Compound	Method	Remark	E-modulus [GPa]
amorphous P23S58Te19	ML-r2SCAN+rVV10	a learned potential made the glass	14.4